1. AlₓGa₁₋ₓN (x = 0.5625)/In₀.₁₂₅Al₀.₃₇₅Ga₀.₅N, pseudomorphic on GaN(0001): ML-HSE06+SOC (remark: this method failed a lab check) valence-band offset (Al₀.₅₆₂₅Ga₀.₄₃₇₅N minus In₀.₁₂₅Al₀.₃₇₅Ga₀.₅N) -0.25 eV
2. barium cadmium tin telluride BaCdSnTe₄ (Ama2), (1 1 0) slab: ML-r2SCAN+rVV10 valence band maximum below the vacuum level 5.63 eV